# Learned estimates of DFT results for possibly hypothetical materials (not calculations)

1. In0.875Al0.125As0.6875P0.3125/Al0.5Ga0.5As (substrate: AlAs0.875P0.125(001)): ML-HSE06+SOC (remark: this method failed a lab check) valence band offset (In0.875Al0.125As0.6875P0.3125 relative to Al0.5Ga0.5As) 0.35 eV